Estimates, from a fitted model

Columns: ML-estimated band gap energy [eV]; ML-estimated bulk modulus B [GPa]; ML-estimated Young's modulus [GPa]
Cu₂CdGeS₂.₅₆Te₁.₄₄ is 1.5, 65, 63
Dy₀.₄₅Al₀.₅₅N is 3.6, 159, 220
GaSb0.9As0.1 is 0.65, 58, 83
K0.3Cs2.7Mg2Cl7 is 7.5, 23.6, 28.5
K₂TaNiSe₄ is 1.4, 19.4, 23.8
Cu₀.₆₃₅Ga₀.₆₂Si₀.₁₁₂₅Ge₀.₂₆₂₅S₂ is 2.4, 63, 78
KBe1.83Zn0.17BO3F2 is 8.0, 44.7, 84
CuBi(PS₃)₂ is 1.5, 32.5, 43.8